{"compound": "melt-quenched amorphous Ta23.8Al5.2Zn1.9O69.1", "method": "ML-r2SCAN+rVV10", "remark": "a learned potential made the glass", "ΔE_f [eV/atom]": -3.00}
{"compound": "melt-quenched amorphous Al19.1La15.5Y4Ti1.2O60.2", "method": "ML-r2SCAN+rVV10", "remark": "a learned potential made the glass", "ΔE_f [eV/atom]": -3.52}
{"compound": "melt-quenched amorphous Ta16.4Lu13.5Zr3O67.2", "method": "ML-r2SCAN+rVV10", "remark": "a learned potential made the glass", "ΔE_f [eV/atom]": -3.40}
{"compound": "melt-quenched amorphous FeBaH (atomic ratio Fe:Ba:H = 81:11:8)", "method": "ML-DFT (r2SCAN)", "remark": "a learned potential made the glass", "ΔE_f [eV/atom]": 0.13}
{"compound": "melt-quenched amorphous Si14.8Nb12.4W3O69.7", "method": "ML-r2SCAN+rVV10", "remark": "a learned potential made the glass", "ΔE_f [eV/atom]": -2.79}
{"compound": "amorphous H47Co30Si18P5 at 2.419 g/cm³", "method": "ML-r2SCAN+rVV10", "remark": "a learned potential made the glass", "ΔE_f [eV/atom]": 0.09}
{"compound": "amorphous Ge28Te24Se48", "method": "ML-r2SCAN+rVV10", "remark": "a learned potential made the glass", "ΔE_f [eV/atom]": -0.11}
{"compound": "melt-quenched amorphous Si–Zr–O–N (38.1 at.% Si, 2.9 at.% Zr, 13.6 at.% O and 45.5 at.% N)", "method": "ML-r2SCAN+rVV10", "remark": "a learned potential made the glass", "ΔE_f [eV/atom]": -1.49}